Every entry in this file is a machine-learned estimate of what the listed functional would return, not a calculated or measured result. Some random noise has been added.

ML-estimated r2SCAN puts the dopant segregation energy (positive if the dopant prefers the semiconductor interior to every interface site) for the As-on-Si substitution where Rh2Si meets Si(111) (remark: an idealized interface) at about -0.9 eV.
The work of separation (relaxed separated slabs minus the joined interface, per unit area, with the impurity on its preferred side) obtained with ML-estimated r2SCAN for Ni(111)/ZrN(110) (rock salt structure) with an amount of C equivalent to 0.18 ML between film and substrate (remark: not checked against measurements) is 3.71 J/m².
The predicted defect-pair binding energy (all species neutral, positive for attraction) for the nearest-neighbour pair of a vacancy left by a missing O atom and C occupying one O site in litharge-type SnO, using ML-estimated HSE06, is 1.58 eV.
For the Mn interstitial and the Sb-on-O substitution in adjacent positions in the In2O3 (Ia-3) lattice, the neutral binding energy (referenced to the two isolated neutral defects, positive if pairing is favoured) at the ML-estimated HSE06 level of theory is 0.9 eV.
With ML-estimated HSE06, the pair binding energy (energy of the isolated neutral defects minus that of the neutral pair) for the 1NN complex of an extra Cu atom between lattice sites with a substitutional Sn atom in germanium is 0.3 eV.
